Estimated by a model fitted to DFT

| compound | case | theory | result |
|---|---|---|---|
| monoclinic HfO2 | Ti on the Hf site paired with a Cu atom at an interstitial site | ML-predicted HSE06 | energy gain upon Ti_Hf(-1) + Cu_i(-1) → Ti_Hf–Cu_i(-2) 0.27 eV |
| alpha-Al2O3 | C_Al substitution paired with Li at an Al site | ML-predicted HSE06 | binding energy (positive if they attract) (Fermi level at mid-gap) 1.63 eV |